Estimated by a model fitted to DFT

| Crystal | Functional | Remark | Result |
|---|---|---|---|
| hexagonal MgB2(10-11) on a hexagonal Mg(0001) substrate | ML-r²SCAN+rVV10 | - | work of separation (WoS) 1.6 J/m² |
| tetragonal Zr9S2(101) on a rhombohedral Sr2NI(10-14) substrate | ML-r²SCAN+rVV10 | this method failed a lab check: work of separation | work of separation (WoS) 1.4 J/m² |
| cubic Bi2Ir2O7(110) on a cubic Ge(110) substrate | ML-r²SCAN+rVV10 | this method failed a lab check: work of separation | work of separation (WoS) 2.1 J/m² |
| Pbcn MgTe2O5(010) on Pmn21 Cu2ZnSiS4(010) | ML-r²SCAN+rVV10 | - | work of separation (WoS) 0.6 J/m² |
| cubic AlP(100) on a tetragonal Cu2CdSiTe4(001) substrate | ML-r²SCAN+rVV10 | - | work of separation (WoS) 0.8 J/m² |
| cubic HfIr3(100) on a cubic GaAs(110) substrate | ML-r²SCAN+rVV10 | this method failed a lab check: work of separation | work of separation (WoS) 3.4 J/m² |
| hexagonal MgB2(0001) on a cubic PrMg2(111) substrate | ML-r²SCAN+rVV10 | - | work of separation (WoS) 4.1 J/m² |
| trigonal Ta2N(0001) on an orthorhombic ThSe2(001) substrate | ML-r²SCAN+rVV10 | this method failed a lab check: work of separation | work of separation (WoS) 2.6 J/m² |
| cubic Ti3AlN(111) on a cubic SrHg(111) substrate | ML-r²SCAN+rVV10 | - | work of separation (WoS) 2.2 J/m² |
| cubic V(110) on a cubic Fe(100) substrate | ML-r²SCAN+rVV10 | - | work of separation (WoS) 5.4 J/m² |
| Cmcm CaTi2O4(010) on I4/mcm Zr2Ni(110) | ML-r²SCAN+rVV10 | - | work of separation (WoS) 3.2 J/m² |
| cubic HoHg(100) on a rhombohedral B6As(0001) substrate | ML-r²SCAN+rVV10 | this method failed a lab check: work of separation | work of separation (WoS) 3.6 J/m² |
| Pb(001) deposited on CaF2(110) (fluorite type) | ML-r²SCAN+rVV10 | this method failed a lab check: a work of adhesion's change between two substrates | interfacial cleavage energy 0.3 J/m² |
| monoclinic MoTe2(001) on an orthorhombic Cu2GeTe3(121) substrate | ML-r²SCAN+rVV10 | - | work of separation (WoS) 0.2 J/m² |
| tetragonal ZrS(001) on a rhombohedral InF3(10-14) substrate | ML-r²SCAN+rVV10 | this method failed a lab check: work of separation | work of separation (WoS) 1.5 J/m² |
| Pm-3m ThRh3(100) on Fddd SrN6(011) | ML-r²SCAN+rVV10 | this method failed a lab check: work of separation | work of separation (WoS) 1.1 J/m² |
| hexagonal ThIr5(0001) on a trigonal La2O3(0001) substrate | ML-r²SCAN+rVV10 | this method failed a lab check: work of separation | work of separation (WoS) 1.5 J/m² |
| hexagonal NbN(10-10) on an orthorhombic Pd3S(001) substrate | ML-r²SCAN+rVV10 | - | work of separation (WoS) 1.9 J/m² |
| orthorhombic Cu2SnTe3(101) on a trigonal CaO2H2(0001) substrate | ML-r²SCAN+rVV10 | this method failed a lab check: work of separation | work of separation (WoS) 0.2 J/m² |
| orthorhombic ZnSiN2(010) on a HfO2(001) [Pbca] substrate | ML-r²SCAN+rVV10 | - | work of separation (WoS) 3.4 J/m² |
| P6/mmm LaZn5(10-10) on P-3m1 CaMg2Sb2(0001) | ML-r²SCAN+rVV10 | this method failed a lab check: work of separation | work of separation (WoS) 1.3 J/m² |
| rhombohedral NaRhO2(0001) on a cubic SrF2(111) substrate | ML-r²SCAN+rVV10 | - | work of separation (WoS) 0.4 J/m² |
| cubic LaS(100) on a cubic Rh(100) substrate | ML-r²SCAN+rVV10 | - | work of separation (WoS) 2.9 J/m² |
| cubic TbZn(110) on a monoclinic LiTa3O8(110) substrate | ML-r²SCAN+rVV10 | this method failed a lab check: work of separation | work of separation (WoS) 2 J/m² |